crystal, space group, functional, hole-band spin splitting [meV]
monoclinic BeCaRbBr5, C2/c, ML-r2SCAN with spin–orbit coupling, 0.00
hexagonal YAgS2, P6_3/mmc, ML-r2SCAN with spin–orbit coupling, 0.00
rhombohedral ordered Mg2Sn0.5Ge0.5, R-3m, ML-r2SCAN with spin–orbit coupling, 0.00
orthorhombic BiNb2NaO7, Cmcm, ML-r2SCAN with spin–orbit coupling, 0.00